Si$_{0.4375}$Ge$_{0.5}$Sn$_{0.0625}$/SiGe (Ge content 65.625%) interface on Ge(001) by ML-HSE06 + SOC (remark: this method failed a lab check) → VBO (Si$_{0.4375}$Ge$_{0.5}$Sn$_{0.0625}$ − Si$_{0.34375}$Ge$_{0.65625}$) -0.04 eV
K$_{2}$PbS$_{8}$Se$_{2}$ (R-3m) by ML-r2SCAN → hole effective mass 1.94 m₀
P(010) [Cmce]/SrMg$_{2}$As$_{2}$(0001) [P-3m1] interface by ML-r2SCAN+rVV10 (remark: this method failed a lab check) → work of separation 0.52 J/m2
LaScSe3 (Pnma) by ML-r2SCAN (remark: without LO-TO splitting) → highest phonon wavenumber at q = 0 (without LO–TO splitting) 275 1/cm
amorphous In59Ga35S6 oxide by ML-r2SCAN+rVV10 (remark: a learned potential made the glass) → formation energy relative to the pure elements -1.90 eV atom⁻¹
ordered Ba$_{2}$Hf$_{0.5}$Zr$_{0.5}$Ge$_{4}$Pt$_{3}$ (R3m) by ML-r2SCAN → ω$_{p}$ 3.20 eV
AlO$_{3}$Sm (R-3c) by ML-r2SCAN → high-frequency dielectric constant ε$_{∞}$ (r2SCAN) 4.18
Ge$_{3}$NP (C2/m) by ML-HSE06 → estimated E$_{gap}$ 0.27 eV
Rb$_{8}$TeZn$_{2}$ (Immm) by ML-r2SCAN+rVV10 → estimated E$_{gap}$ 0.00 eV
F$_{6}$NiSrZn (P-31c) by ML-HSE06 → estimated E$_{gap}$ 6.48 eV
As$_{2}$BaMnO$_{8}$ (R-3) by ML-r2SCAN+U → hole effective mass 5.3 m₀
CuGeY$_{3}$ (P-1) by ML-r2SCAN → ω$_{p}$ 1.84 eV
Re/InAlAs$_{2}$(110) interface by ML-r2SCAN → γ$_{int}$ 1.47 J/m2
H13C8SN3 (C2/c) by ML-r2SCAN+rVV10 → effective mass of electrons 3.9 m₀
Ga$_{2}$Pd (131) (Fddd) by ML-r2SCAN → work function φ 4.44 eV
Nb4Mo7WO34 (P21) by ML-HSE06 → optical dielectric constant 4.40
Pm-3m PrMg(110) on F-43m CdTe(110) by ML-r2SCAN+rVV10 with HSE06 band edges (remark: this method failed a lab check; 4f levels left out) → Schottky barrier to the conduction band -0.01 eV
Ir (Fm-3m), dilute Ga solute by ML-r2SCAN → enthalpy of solution from the pure element -0.46 eV
Ni(111) coating on fluorite-type BaF$_{2}$(111) by ML-r2SCAN+rVV10 with HSE06 band edges → Schottky barrier to the conduction band 3.40 eV
amorphous Sb49S51 by an ML model of a learned potential → density ρ 4.42 g/cc
LiPtHg (F-43m) by ML-r2SCAN → ρ(300 K) 11.2 micro-ohm cm
Ge/InAlP (In content 31.25%) interface on Si$_{0.5}$Ge$_{0.5}$(001) by ML-HSE06 + SOC (remark: this method failed a lab check) → CBO (In$_{0.3125}$Al$_{0.6875}$P − Ge) -0.18 eV
InGaAs$_{2}$(001) [P-4m2] [zincblende (100)] on top of CuGaSe$_{2}$(101) [I-42d], fit 2 by ML-r2SCAN+rVV10 with HSE06 band edges → VBO (InGaAs$_{2}$ − CuGaSe$_{2}$) 0.59 eV
crystalline Sc$_{3}$Ti/amorphous Al$_{2}$O$_{3}$ gate stack by ML-r2SCAN (remark: a learned potential made the glass; this method failed a lab check) → effective gate work function φ$_{m}$,eff 3.35 eV
Na2PbThS4 (P2/m) by ML-r2SCAN+rVV10 → effective mass of electrons 0.94 m₀
MgSSe (Se content 43.75%)/SiGe (Ge content 65.625%) interface on Si$_{0.75}$Ge$_{0.25}$(110) by ML-HSE06 + SOC (remark: this method failed a lab check) → VBO (MgS$_{0.5625}$Se$_{0.4375}$ − Si$_{0.34375}$Ge$_{0.65625}$) -2.26 eV
glassy YTaO$_{x}$N$_{y}$ (Y:Ta = 78:22, O:N = 80:20) by ML-r2SCAN+rVV10 (remark: a learned potential made the glass) → Young's modulus 112 GPa
glassy Al$_{0.54}$La$_{0.29}$Ta$_{0.17}$O$_{1.67}$ by ML-r2SCAN+rVV10 (remark: a learned potential made the glass) → formation energy relative to the pure elements -3.38 eV atom⁻¹
Ir(111) coating on thortveitite-type Sc$_{2}$Si$_{2}$O$_{7}$(111) by ML-r2SCAN+rVV10 (remark: this method failed a lab check) → work of separation 1.01 J/m2
glassy In$_{0.81}$Ga$_{0.13}$Sn$_{0.06}$O$_{1.53}$ by ML-r2SCAN+rVV10 (remark: a learned potential made the glass) → Young's modulus 111 GPa
Al$_{0.25}$Ga$_{0.75}$As$_{0.75}$P$_{0.25}$/In$_{0.3125}$Ga$_{0.6875}$As$_{0.125}$P$_{0.875}$ interface on Si$_{0.25}$Ge$_{0.75}$(001) by ML-HSE06 + SOC (remark: this method failed a lab check) → CBO (In$_{0.3125}$Ga$_{0.6875}$As$_{0.125}$P$_{0.875}$ − Al$_{0.25}$Ga$_{0.75}$As$_{0.75}$P$_{0.25}$) -0.07 eV
Ca$_{3}$S$_{2}$Se (P-3m1), P$_{\mathrm{Ca}}$ center, under the most favorable growth conditions for the defect by ML-r2SCAN with HSE06 band edges (remark: further charges may be stable) → defect formation enthalpy with the Fermi energy at midgap 2.00 eV